| compound | symmetry | case | theory | remark | IP [eV] |
|---|---|---|---|---|---|
| (112̄1)-oriented trigonal BiMg₄CaSrSb₃ surface | P3m1 | from the bulk band edges | ML-r2SCAN | - | 4.0 |
| (110)-oriented monoclinic C₁₄H₈BaN₅ surface | C2/c | from the bulk band edges | ML-r2SCAN+rVV10 | - | 5.5 |
| (010)-oriented orthorhombic Zn₂CuO₃ surface | Imm2 | from the bulk band edges | ML-HSE06 | - | 6.6 |
| (112̄)-oriented monoclinic AlCdCuTe₃ surface | Cm | from the bulk band edges | ML-r2SCAN | - | 4.8 |
| (010)-oriented orthorhombic MgBa₂Sb₂ surface | Cmc2₁ | from the bulk band edges | ML-HSE06 | - | 3.2 |
| (112̄)-oriented monoclinic PdTeO₃ surface | C2/m | from the bulk band edges | ML-HSE06 | - | 5.9 |
| Cs3P6N11 | C2 | (001) surface, from the bulk band edges | ML-r2SCAN | - | 3.4 |
| (123̄1)-oriented hexagonal Bi₂PbS₄ surface | P6̄ | from the bulk band edges | ML-HSE06 | - | 5.6 |
| (100)-oriented orthorhombic La₂ZnO₄ surface | Pnma | from the bulk band edges | ML-HSE06 | - | 5.5 |
| (0001)-oriented trigonal PtNi₃Tl₂S₆ surface | P3̄m1 | from the bulk band edges | ML-HSE06 | - | 4.9 |
| (21̄1)-oriented triclinic C₂₈H₂₆Rh₂Zr₄O₁₀ surface | P1̄ | from the bulk band edges | ML-HSE06 | - | 6.1 |
| Zn2Sn2As3Sb | C2/c | (22-1) surface, from the bulk band edges | ML-HSE06 | - | 4.9 |
| (111)-oriented orthorhombic GdKSe₁₂S₂ surface | Pbam | from the bulk band edges | ML-r2SCAN+rVV10 | - | 5.3 |
| (100)-oriented orthorhombic NiCu₂O₃ surface | Pmmn | from the bulk band edges | ML-HSE06 | - | 5.8 |
| (1̄21)-oriented triclinic Li₄SeS₅ surface | P1̄ | from the bulk band edges | ML-HSE06 | - | 5.9 |
| (100)-oriented tetragonal Zn₅SSe₄ surface | I4̄m2 | from the bulk band edges | ML-r2SCAN | - | 6.0 |
| (010)-oriented monoclinic NpMg₂Na₃Se₆ surface | C2/m | from the bulk band edges | ML-r2SCAN | - | 5.2 |
| (010)-oriented orthorhombic calcium oxide surface | Pca2₁ | from the bulk band edges | ML-HSE06 | - | 4.8 |
| (010)-oriented monoclinic SbHg₂InSe₄ surface | Cm | from the bulk band edges | ML-HSE06 | - | 5.5 |
| monoclinic potassium heptafluoroprotactinate(V) | C2/c | (110) surface plane, from the bulk band edges | ML-HSE06 | - | 9.3 |
| (010)-oriented triclinic tellurium trioxide surface | P1̄ | from the bulk band edges | ML-HSE06 | - | 10.8 |
| (101̄0)-oriented trigonal WNa₂F₆ surface | P3̄1m | from the bulk band edges | ML-HSE06 | - | 4.9 |
| (311̄)-oriented monoclinic Ba₂Sb₂O₂S₃ surface | C2/m | from the bulk band edges | ML-HSE06 | - | 4.4 |
| CaAl2O4 | Ama2 | (100) surface, from the bulk band edges | ML-HSE06 | - | 7.3 |
| (001)-oriented orthorhombic copper aluminate surface | Pnma | from the bulk band edges | ML-r2SCAN | - | 6.5 |
| Bi2WO7 | Cc | (010) surface, from the bulk band edges | ML-HSE06 | - | 7.4 |
| (001)-oriented triclinic Nd₂SiO₄CN₂ surface | P1̄ | from the bulk band edges | ML-HSE06 | 4f levels left out | 6.2 |
| (010)-oriented orthorhombic ZrMnAs₂O₈ surface | Cmmm | from the bulk band edges | ML-r2SCAN+U | - | 6.3 |
| Ac3InS6 | Cmc21 | (110) surface, from the bulk band edges | ML-r2SCAN+rVV10 | - | 5.8 |
| CaGeO3 | R-3 | (10-14) surface, from the bulk band edges | ML-HSE06 | - | 7.8 |
| (100)-oriented monoclinic WAlLa₂N₅ surface | P2₁/c | from the bulk band edges | ML-r2SCAN | - | 4.8 |
| (001)-oriented triclinic CuSePd₄·5H₂O surface | P1̄ | from the bulk band edges | ML-r2SCAN+rVV10 | - | 4.7 |